## La₂FeC in No. 71
ML-r2SCAN results
remark: without LO-TO splitting
maximum zone-center phonon frequency (no LO-TO splitting): 694 cm^-1

## Cu2PtS4 in Fd-3m
ML-r2SCAN results
remark: without LO-TO splitting
maximum zone-center phonon frequency (no LO-TO splitting): 375 cm^-1

## cesium orthoborate (Cs₃BO₃) in No. 2
ML-r2SCAN results
remark: without LO-TO splitting
maximum zone-center phonon frequency (no LO-TO splitting): 1218 cm^-1

## Nb₃S₄ in No. 176
ML-r2SCAN results
remark: without LO-TO splitting
maximum zone-center phonon frequency (no LO-TO splitting): 399 cm^-1

## RbTlMgF4 in I4mm
ML-r2SCAN results
remark: without LO-TO splitting
maximum zone-center phonon frequency (no LO-TO splitting): 436 cm^-1

## monoclinic zinc diarsenide
ML-r2SCAN results
remark: without LO-TO splitting
maximum zone-center phonon frequency (no LO-TO splitting): 270 cm^-1

## SnSb₃P₂Ir₃ in No. 2
ML-r2SCAN results
remark: without LO-TO splitting
maximum zone-center phonon frequency (no LO-TO splitting): 399 cm^-1

## tetragonal strontium bismuth niobium oxide
ML-HSEsol results
remark: without LO-TO splitting
maximum zone-center phonon frequency (no LO-TO splitting): 868 cm^-1